ML estimates for possibly hypothetical materials

Q: What does ML-r2SCAN+rVV10 with HSE06 band edges give for orthorhombic YGe3 (001) on a cubic AlSb (110) substrate (remark: this method failed a lab check)?
A: The Ec − EF at the interface is 1.0 eV.

Q: What does ML-r²SCAN give for Si26.5Ti7.9O59N6.6 glass (remark: a learned potential made the glass)?
A: The predicted gap with tail states is 2.5 eV.

Q: What does ML-r2SCAN on a learned potential's paths give for Mg(i) diffusion in Mg8Zn2Ni7 in No. 25 (path: the easiest)?
A: The migration energy barrier is 0.3 eV.

Task: estimate the ML-r²SCAN result for a TaIr3/GaAs (110) Schottky junction.
Answer: areal energy density of the interface 1.3 J/m²